# Estimates from a network trained on simulations

According to ML-r2SCAN meta-GGA, Ga₃AlP₄ in I4̄2m has a mean polar LO phonon energy of 50.8 meV. According to ML-r2SCAN meta-GGA, calcium pyrovanadate in Cmc2₁ has a mean polar LO phonon energy of 66.5 meV. At the ML-r2SCAN meta-GGA level, CsTiSnP₃O₁₂ in C2/c shows a mean polar LO phonon energy of 68.2 meV. According to ML-r2SCAN+rVV10 and r2SCAN, GeAsSe3 in P-31m has a mean polar LO phonon energy of 18.1 meV. At the ML-r2SCAN meta-GGA level, YLaN₂ in P1 shows a mean polar LO phonon energy of 59.7 meV. At the ML-r2SCAN meta-GGA level, Cs₂LiAsO₃ in P2₁/m shows a mean polar LO phonon energy of 31.3 meV. According to ML-r2SCAN meta-GGA, barium metaniobate in P6̄2c has a mean polar LO phonon energy of 71.1 meV. At the ML-r2SCAN meta-GGA level, sodium tetrafluoroaurate in I4/mcm shows a mean polar LO phonon energy of 36.7 meV. At the ML-r2SCAN+rVV10 and r2SCAN level, NiCaO₄ in P4/nbm shows a mean polar LO phonon energy of 48.6 meV. According to ML-r2SCAN meta-GGA, Al₄Zn₃Cd₃Ge₂P₁₆ in I4̄ has a mean polar LO phonon energy of 33.7 meV. At the ML-r2SCAN meta-GGA level, AlSiO3 in P-31m shows a mean polar LO phonon energy of 105.6 meV. At the ML-r2SCAN+rVV10 and r2SCAN level, Cs₃CdBr₅ in P1 shows a mean polar LO phonon energy of 12.0 meV. At the ML-r2SCAN meta-GGA level, MgPtAl2O6 in R3 shows a mean polar LO phonon energy of 87.3 meV. At the ML-r2SCAN meta-GGA level, CaBeSn₂As₄ in Cmc2₁ shows a mean polar LO phonon energy of 22.3 meV. According to ML-r2SCAN meta-GGA, Ca5Hf3Ru4O21 in P2 has a mean polar LO phonon energy of 63.6 meV. At the ML-r2SCAN meta-GGA level, LiYRh4O8 in F-43m shows a mean polar LO phonon energy of 58.7 meV. According to ML-r2SCAN+rVV10 and r2SCAN, Sr₃TaF₁₁ in F222 has a mean polar LO phonon energy of 44.5 meV. According to ML-r2SCAN meta-GGA, MgSc2O4 in Fd-3m has a mean polar LO phonon energy of 85.5 meV. According to ML-r2SCAN meta-GGA, SmN in I41/a has a mean polar LO phonon energy of 60.9 meV. At the ML-r2SCAN meta-GGA level, RhMoO4F in C2/m shows a mean polar LO phonon energy of 71.6 meV. According to ML-r2SCAN meta-GGA, Sc₄Al₉In₃N₁₆ in Pc has a mean polar LO phonon energy of 87.0 meV. According to ML-r2SCAN meta-GGA, ThP₅ in P2₁/m has a mean polar LO phonon energy of 21.1 meV. According to ML-r2SCAN meta-GGA, BiCuO₃ in Pnma has a mean polar LO phonon energy of 34.7 meV. According to ML-r2SCAN meta-GGA, Tm₂Ti₂BrClO₆ in P1̄ has a mean polar LO phonon energy of 59.4 meV. At the ML-r2SCAN+rVV10 and r2SCAN level, Ca₃BiP in Pnma shows a mean polar LO phonon energy of 21.6 meV. At the ML-r2SCAN meta-GGA level, ZnGe₂O₅ in Cmcm shows a mean polar LO phonon energy of 64.9 meV. At the ML-r2SCAN meta-GGA level, Zn2LaSbO6 in R3 shows a mean polar LO phonon energy of 55.6 meV. According to ML-r2SCAN meta-GGA, CsCdBr2Cl in P4/mmm has a mean polar LO phonon energy of 16.2 meV. At the ML-r2SCAN meta-GGA level, Sr₂Mg₅Si₈O₂₂F₂ in C2/m shows a mean polar LO phonon energy of 66.8 meV. According to ML-r2SCAN+rVV10 and r2SCAN, NaCo₃Se₃ in P6₃/m has a mean polar LO phonon energy of 21.8 meV. At the ML-r2SCAN meta-GGA level, NaIO4 in I41/a shows a mean polar LO phonon energy of 37.4 meV. At the ML-r2SCAN meta-GGA level, AgMg₃InS₅ in P1 shows a mean polar LO phonon energy of 40.7 meV.